ML-r²SCAN predicts that Y2Th2MoO10 (space group R-3m) has a rigidity modulus of 80 GPa.